Surrogate-model predictions

The iron–iron complex (Fe_i–Fe_i) in 4H-SiC was studied in ML-estimated HSE06 hybrid DFT, where its binding energy (positive if they attract) (Fermi level at the conduction band's bottom) equals 0.56 eV.

P on Ga's site next to interstitial O in InGaZnO4 (space group P2/m) (an ordered alloy) was studied in ML-estimated HSE06 hybrid DFT (remark: shallow levels aren't counted), where its transition level above valence band (+2/0) equals 1.82 eV.

Within estimated HSE06 hybrid DFT, the strontium–carbon complex (Sr_Mg–C_i) in MgO is found to have a binding energy (positive if they attract) (Fermi level at the valence band's top) of -0.04 eV.

Cd on In's site next to Mo on In's site in bixbyite In2O3 (space group Ia-3) was studied in ML-predicted HSE06 hybrid DFT, where its binding energy (positive if they attract) (Fermi level at the host's own trapped hole's level) equals 0.4 eV.

Within surrogate HSE06 hybrid DFT, the calcium–lithium complex (Ca_Al–Li_i) in AlN (remark: shallow levels aren't counted) is found to have a transition level above valence band (+2/+1) of 0.04 eV.

The lanthanum–hafnium complex (La_Hf–Hf_i) in monoclinic ordered Hf0.5Zr0.5O2 (space group Pc) (ordered alloy) was studied in ML-estimated HSE06 hybrid DFT (remark: shallow levels aren't counted), where its transition level above valence band (+1/0) equals 4.56 eV.

Within ML-estimated HSE06 hybrid DFT, the iron–lanthanum complex (Fe_Si–La_Si) in β-Si3N4 (space group P6_3/m) is found to have a binding energy (positive if they attract) (Fermi level at the valence band's top) of 0.6 eV.

Within ML-predicted HSE06 hybrid DFT, As on O's site next to Cu on Sn's site in α-SnO (space group P4/nmm) is found to have a binding energy (positive if they attract) (As_O(-1) + Cu_Sn(0) → As_O–Cu_Sn(-1)) of 0.76 eV.

Cu_i diffusion in ZnTe (q = 0) was studied in ML-estimated r2SCAN meta-GGA, where its migration barrier equals 0.3 eV.

Fe on W's site next to Ge on W's site in 2H-WS2 (space group P63/mmc) was studied in ML-HSE06 hybrid DFT, where its binding energy (positive if they attract) (between neutral defects) equals -0.03 eV.

Fe migration by the interstitial mechanism in GeO2 (space group P42/mnm) (rutile, charge +1) was studied in surrogate HSE06 hybrid DFT, where its migration barrier equals 0.37 eV.

Cu on B's site next to a vacancy of B in zinc-blende BN was studied in ML-predicted HSE06 hybrid DFT, where its binding energy (positive if they attract) (between neutral defects) equals 1.85 eV.

Within ML-estimated r2SCAN meta-GGA, Ta migration by the interstitial mechanism in GaN (space group P63mc) (wurtzite, charge +5) is found to have a migration barrier of 1.83 eV.

The fluorine–sodium complex (F_O–Na_i) in rutile TiO2 (space group P4_2/mnm) was studied in surrogate HSE06 hybrid DFT, where its binding energy (positive if they attract) (between neutral defects) equals -0.07 eV.

The gold–chlorine complex (Au_Si–Cl_i) in Si was studied in ML-estimated HSE06 hybrid DFT (remark: shallow levels aren't counted), where its transition level below conduction band (+1/0) equals 0.86 eV.

The gold–selenium complex (Au_Ge–Se_Ge) in zincblende Si0.5Ge0.5 (space group F-43m) (ordered alloy) was studied in surrogate HSE06 hybrid DFT (remark: shallow levels aren't counted), where its transition level above valence band (+1/0) equals 0.49 eV.

Within ML-HSE06 hybrid DFT, Mg on Hf's site next to interstitial vanadium (V, which isn't a vacancy) in monoclinic HfO2 (space group P21/c) is found to have a binding energy (positive if they attract) (Mg_Hf(-2) + vanadium_i(+1) → Mg_Hf–vanadium_i(-1)) of 1.27 eV.

Within ML-HSE06 hybrid DFT, a pair made of a silicon-for-molybdenum substitution and an interstitial vanadium atom in 2H-MoS2 (remark: shallow levels aren't counted) is found to have a transition level above valence band (+1/0) of 0.1 eV.

The indium–phosphorus complex (In_Ti–P_O) in tetragonal TiSrO3 (space group I4/mcm) was studied in ML-HSE06 hybrid DFT, where its binding energy (positive if they attract) (In_Ti(-1) + P_O(+3) → In_Ti–P_O(+2)) equals 0.23 eV.

Within surrogate HSE06 hybrid DFT, the scandium–tin complex (Sc_Si–Sn_Si) in zircon-type HfSiO4 (remark: shallow levels aren't counted) is found to have a transition level above valence band (0/-1) of 0.87 eV.

Within ML-predicted r2SCAN meta-GGA, B migration by the vacancy mechanism in TaN (space group P-6m2) (WC-type, on Ta's site, paired with a vacancy of Ta) is found to have a migration barrier of 3.35 eV.

Within ML-HSE06 hybrid DFT, F on O's site next to interstitial Cu in monoclinic ZrO2 (space group P21/c) is found to have a binding energy (positive if they attract) (F_O(0) + Cu_i(-1) → F_O–Cu_i(-1)) of 0.46 eV.

The tin–iron complex (Sn_C–Fe_i) in diamond (C) was studied in ML-estimated HSE06 hybrid DFT, where its binding energy (positive if they attract) (between neutral defects) equals 0.44 eV.

The beryllium–sulfur complex (Be_Y–S_O) in cubic Y2O3 (space group Ia-3) was studied in surrogate HSE06 hybrid DFT (remark: shallow levels aren't counted), where its transition level above valence band (+3/+1) equals 1.79 eV.

Within estimated r2SCAN meta-GGA, Pt_i diffusion in trigonal La2O3 (space group P-3m1) (hexagonal, q = +1) is found to have a migration barrier of 1.21 eV.

Au_i diffusion in rhombohedral TaLiO3 (space group R3c) (rhombohedral, q = +1) was studied in ML-predicted HSE06 hybrid DFT, where its migration barrier equals 1.31 eV.

Within ML-estimated HSE06 hybrid DFT, Fe on Ga's site next to Ga on As's site in zinc-blende GaAs (space group F-43m) is found to have a binding energy (positive if they attract) (Fe_Ga(0) + Ga_As(-1) → Fe_Ga–Ga_As(-1)) of 0.82 eV.

Within ML-predicted HSE06 hybrid DFT, Be on Al's site next to Sn on Al's site in α-Al2O3 (space group R-3c) (remark: shallow levels aren't counted) is found to have a transition level above valence band (0/-2) of 6.26 eV.

Cr_i diffusion in CdTe (q = 0) was studied in ML-predicted HSE06 hybrid DFT, where its migration barrier equals 0.67 eV.

Within estimated HSE06 hybrid DFT, the magnesium–strontium complex (Mg_Ga–Sr_In) in CuAu-I ordered In0.5Ga0.5As (ordered alloy) is found to have a binding energy (positive if they attract) (Mg_Ga(-1) + Sr_In(-1) + 2 h⁺ → Mg_Ga–Sr_In(0)) of -0.03 eV.

V_Ca-mediated Zr_Ca diffusion in cubic CaF2 (space group Fm-3m) (fluorite-type, q = 0) was studied in ML-predicted HSE06 hybrid DFT, where its migration barrier equals 2.66 eV.

Al_i diffusion in cubic ZnS (space group F-43m) (zinc-blende, q = +1) was studied in ML-predicted r2SCAN meta-GGA, where its migration barrier equals 1.1 eV.